Machine-learning estimates, not calculations

surrogate HSE06 run on SiC (P63mc), Ba migration by the vacancy mechanism, 4H, on C's site, paired with a vacancy of C, charge +2 finished: migration barrier = 4.97 eV
estimated HSE06 run on θ-aluminum(III) oxide, Mo_Al–Crᵢ center finished: binding energy of the complex for Mo_Al¹⁺ + Crᵢ¹⁺ → (Mo_Al-Crᵢ)²⁺ (isolated defects minus complex) = -0.1 eV
ML-estimated HSE06 run on diamond cubic elemental silicon, Ag_Si–Siᵢ center finished: binding energy of the complex for Ag_Si⁰ + Siᵢ¹⁺ → (Ag_Si-Siᵢ)¹⁺ (isolated defects minus complex) = 3.14 eV
ML-predicted HSE06 run on monoclinic hafnium(IV) oxide (#14), ruthenium diffusing interstitially, 2+ charge state finished: migration barrier = 3.56 eV
surrogate HSE06 run on monoclinic zirconium(IV) oxide, In_Zr–Re_Zr center finished: binding energy of the complex for In_Zr¹⁻ + Re_Zr²⁺ → (In_Zr-Re_Zr)¹⁺ (isolated defects minus complex) = 0.54 eV